Crystal & Space group & Method & Result \\
\hline
ordered Al0.5Ga0.5Sb(110) surface & I-42d, tetragonal & ML-RPBE & RPBE ΔE_ads(*H) 0.46 eV \\
Ca2Pt(10-10) surface & P-6, hexagonal & ML-r2SCAN & E_surf 0.69 J/m² \\